crystal; method; remark; rigid work of separation [J/m²]
largely disordered AgOs on amorphous HfO2; ML-r²SCAN; a learned potential made the glass; 1.05